Estimates from a network trained on simulations for materials that may not exist (not simulated directly).

## RuGe (space group P213), Ga on Ge's site
ML-r²SCAN with HSE06 band edges results
remark: further charges may be stable
charge-state transition level (0/-1) referenced to the VBM: 0.00 eV

## ZrSnTe3 (zirconium tin telluride) (space group Pnma, no. 62), In-on-Sn substitution
ML-r²SCAN+rVV10 with HSE06 band edges results
remark: further charges may be stable
charge-state transition level (0/-1) referenced to the VBM: 0.26 eV

## GaS (gallium sulfide) (space group R-3m, no. 166), O-on-S substitution
ML-HSE06 results
remark: further charges may be stable
charge-state transition level (0/-1) referenced to the VBM: 2.20 eV

## CuZn3InS5 (space group P1), Ni on In's site
ML-r²SCAN with HSE06 band edges results
remark: further charges may be stable
charge-state transition level (0/-1) referenced to the VBM: 0.86 eV

## YSc2N3 (yttrium scandium nitride) (space group P-3m1, no. 164), Fe-on-Sc substitution
ML-r²SCAN with HSE06 band edges results
remark: further charges may be stable
charge-state transition level (0/-1) referenced to the VBM: 0.79 eV

## ZnSb2O6 (space group Pbcn, no. 60), N-on-O substitution
ML-HSE06 results
remark: further charges may be stable
charge-state transition level (0/-1) referenced to the VBM: 2.42 eV

## YRu2O6 (yttrium ruthenium oxide) (space group Pbcn, no. 60), Dy-on-Ru substitution
ML-HSE06 results
remark: further charges may be stable; 4f levels left out
charge-state transition level (0/-1) referenced to the VBM: 0.47 eV

## Ta2O5 (tantalum oxide) (space group C2/c, no. 15), vanadium-on-Ta substitution
ML-HSE06 results
remark: further charges may be stable
charge-state transition level (0/-1) referenced to the VBM: 2.39 eV